Machine-learning estimates, not calculations

When Pm-3m ErMg(111) on Fddd TiSi2(001) is calculated with estimated r2SCAN+rVV10, the separation work is 2.68 J m-2.
We ran estimated r2SCAN+rVV10 on I4/mmm TiAl3(001) on P43212 Cu2S(101) (remark: this method failed a lab check: work of separation) and found that its separation work is 2.6 J m-2.
When the Zr (0001)/ε-TaN-structured TaN (11$\bar{2}$0) interface is calculated with estimated r2SCAN+rVV10 (remark: this method has passed no lab check, and failed one on pairs that react), the ideal work of separation (W$_{sep}$) is 4.12 J m-2.
We ran estimated r2SCAN+rVV10 on LaRu$_2$ (110)/Y$_2$MoO$_6$ (010) (remark: this method failed a lab check: work of separation) and found that its separation work is 2.16 J m-2.
When I4/mcm CuAl2(101) on R-3m BaTiF6(11-20) is calculated with estimated r2SCAN+rVV10 (remark: this method failed a lab check: work of separation), the separation work is 0.42 J m-2.
When IrSi (101)/Pd$_2$Si (10$\bar{1}$0) is calculated with estimated r2SCAN+rVV10, the separation work is 3.26 J m-2.
When P6/mmm YbSi2(11-20) on P21212 Pd7Se4(010) is calculated with estimated r2SCAN+rVV10, the separation work is 2.68 J m-2.
When FeSn (0001)/Ti$_2$C (111) is calculated with estimated r2SCAN+rVV10, the separation work is 4.16 J m-2.
We ran estimated r2SCAN+rVV10 on LiZn (110)/Zr (10$\bar{1}$0) and found that its separation work is 2.35 J m-2.
When PdCoO$_2$ (01$\bar{1}$2)/BaCO$_3$ (001) is calculated with estimated r2SCAN+rVV10 (remark: this method failed a lab check: work of separation), the separation work is 0.38 J m-2.
When Fm-3m Th(100) on Pm-3m TmAu(110) is calculated with estimated r2SCAN+rVV10, the separation work is 2.19 J m-2.
We ran estimated r2SCAN+rVV10 on PtSn (10$\bar{1}$1)/NbRu (111) and found that its separation work is 3.76 J m-2.
We ran estimated r2SCAN+rVV10 on WB$_2$ (0001)/Ag (110) and found that its separation work is 2.81 J m-2.
When Tc (10$\bar{1}$0)/4H SiC (10$\bar{1}$0) is calculated with estimated r2SCAN+rVV10 (remark: this method failed a lab check: work of separation), the separation work is 3.7 J m-2.
We ran estimated r2SCAN+rVV10 on NdMg$_2$ (111)/Ni (111) and found that its separation work is 3.19 J m-2.
We ran estimated r2SCAN+rVV10 on ZrSiSe (001)/NaF (100) (remark: this method failed a lab check: work of separation) and found that its separation work is 0.28 J m-2.
When YF$_3$ (111)/RbO (011) is calculated with estimated r2SCAN+rVV10, the separation work is 0.68 J m-2.
When Mo (110)/HfMo$_2$ (111) is calculated with estimated r2SCAN+rVV10, the separation work is 5.74 J m-2.
When P4/nmm InBi(001) on Pm-3m LuMg(100) is calculated with estimated r2SCAN+rVV10, the separation work is 2.06 J m-2.
When KNbO$_3$ (100)/SrTiO$_3$ (110) is calculated with estimated r2SCAN+rVV10, the separation work is 0.82 J m-2.
We ran estimated r2SCAN+rVV10 on HoRh (111)/ScAl$_3$ (100) and found that its separation work is 3.51 J m-2.
When Fm-3m NbC(100) on Pnnm CaBr2(010) is calculated with estimated r2SCAN+rVV10 (remark: this method failed a lab check: work of separation), the separation work is 0.36 J m-2.
When V$_3$Si (110)/CoB (210) is calculated with estimated r2SCAN+rVV10, the separation work is 5.06 J m-2.
We ran estimated r2SCAN+rVV10 on TbMg (110)/K (110) and found that its separation work is 0.57 J m-2.